These calculated values have been blurred a little, so none is exact

| crystal | symmetry | case | method | remark | result |
|---|---|---|---|---|---|
| baddeleyite-type HfO2 | - | Y-on-Hf substitution and Sc at a site normally held by Hf side by side | approximate HSE06 | - | depth of the 0/-2 level below the CBM 4.72 eV |
| Hf0.5Zr0.5O2 in hafnia's polar orthorhombic form, with Hf and Zr in alternate (001) planes | - | F_O substitutional defect paired with the V_O defect at nearest-neighbour distance | approximate HSE06 | - | binding energy of the 0 complex 0.41 eV |
| monoclinic ZrO2 | - | substitutional fluorine on the oxygen sublattice next to nitrogen on the oxygen site | approximate HSE06 | F_O–N_O(+6) may not be converged | pair binding energy for a Fermi level at the host's own trapped hole's level -0.72 eV |
| Al2O3 | - | interstitially diffusing K [+1], θ-phase | approximate r2SCAN | - | hopping barrier for long-range diffusion (along [0 1 0]) 0.47 eV |
| bulk hexagonal BN | - | C in place of one B atom paired with an O_N substitution | approximate HSE06 | - | energy of the +1/0 transition above the valence band top 2.95 eV |
| wurtzite AlN | P63mc | oxygen on the nitrogen site paired with a titanium atom occupying an aluminum site | approximate HSE06 | - | neutral-state association energy 1.4 eV |
| 4H-SiC | - | P substituting for Si neighboring vanadium substituting for Si | approximate HSE06 | - | (+1/0) thermodynamic transition level above the valence band edge 1.61 eV |
| periclase (MgO) | - | Ti on Mg's site next to a vacancy of O | approximate HSE06 | Ti_Mg–v_O(+4) may not be converged | binding energy of the +4 complex -2.21 eV |
| rutile SnO2 | - | single Sb atom replacing Sn and substitutional Zn on the Sn site on neighbouring sites | approximate HSE06 | - | binding energy (positive if they attract) (between neutral defects) 2.73 eV |
| α-quartz SiO2 | - | S substituting for O directly beside the V_O defect | approximate HSE06 | - | binding energy (positive if they attract) (between neutral defects) 0.33 eV |
| bulk 2H-MoS2 | - | P on S's site next to a vacancy of S | approximate HSE06 | P_S–v_S(-2) has its parts in two layers | fixed-charge binding energy (q = -2) -0.27 eV |
| zinc-blende InP | - | Cd-on-In substitution and a vacant P site on neighbouring sites | approximate HSE06 | - | binding energy when E_F lies at mid-gap 0.98 eV |
| silicon | - | complex of In in place of one Si atom and a Te_Si substitution | approximate HSE06 | - | transition level above valence band (+1/0) 0.77 eV |
| crystalline InGaZnO4, with Ga and Zn ordered in rows | - | interstitial F atom directly beside Al at a site normally held by Zn | approximate HSE06 | the host may rearrange around Al_Zn–F_i(+1) | ε(+1/0) measured down from the conduction band edge 2.25 eV |
| wurtzite GaN | - | Mn on Ga's site next to interstitial F | approximate HSE06 | Mn_Ga–F_i can rearrange into a lower defect | transition level below conduction band (-1/-2) -0.06 eV |
| La2O3 | P-3m1 | Ru migration by the interstitial mechanism, hexagonal, charge +1, unpaired electrons: 1 | approximate r2SCAN | - | rate-limiting migration barrier (within the (0 0 1) plane) 2.1 eV |
| β-Si3N4 | - | Ti at a site normally held by Si immediately neighbouring Si at a site normally held by N | approximate HSE06 | - | pair binding energy for a Fermi level at mid-gap 0.88 eV |
| cubic ZnSe | - | N atom occupying a Se site paired with a N atom occupying a Se site | approximate HSE06 | the host may rearrange around N_Se–N_Se(+2) | depth of the +3/+2 level below the CBM 2.15 eV |
| ZrSiO4 | I41/amd | N migration by the vacancy mechanism, zircon-type, on O's site, paired with a vacancy of O, charge -1 | approximate r2SCAN | At the highest saddle the closed shell isn't the lowest electronic state | migration barrier (in all three dimensions) 4.48 eV |
| WS2 | - | 0 state of the Pd interstitial, bulk 2H | approximate r2SCAN | - | migration barrier (within the (0 0 1) plane) 0.66 eV |
| bixbyite In2O3 | - | F on the O sublattice immediately neighbouring the In monovacancy | approximate HSE06 | - | binding energy (positive if they attract) (F_O(+1) + v_In(-3) → F_O–v_In(-2)) 1.49 eV |
| Ga2O3 | - | interstitial Cr atom in the +3 charge state, β-phase, unpaired electrons: 3 | approximate HSE06 | In r2SCAN a form with the displaced host atom further from the guest, or the host further rearranged, lies up to 0.3 eV below the lowest compact form; By the program's test, r2SCAN's top is a crossing of two electronic states, and not a smooth saddle | migration barrier (along [0 0 1]) 1.7 eV |